Estimates, from a fitted model

# ML-estimated volume modulus [GPa]
CaSc2 38.1
CPb2 55
Hf4O5 204
Cs3Ta2O11 29.7
Sn(Cr3O4)2 158
Ho2Ga4O9 179
BaLa2Si2O8 104
Eu0.1Tb0.9N 171
P4H4BrNO6 18.3
Cr2O12Se3 53
GdS2 (gadolinium disulfide) 86
CeNiO3 [P21/c, #14] 169
Ca2Ti7O16 167
Si0.05V0.95 175
BaTbPd5 106
FeH2SeO5 45.0
Au0.55Pd0.45Te2 50
In0.539Nb0.12V2.88Te4 52
Gd2Ru3 123
YbCuSb2 [P4/nmm, #129] 69
Al20.2V1.95Cr0.05 88
SrCr3Ni3Cl3 59
Er2Si4N5.95P0.05C 167
KH2 14.2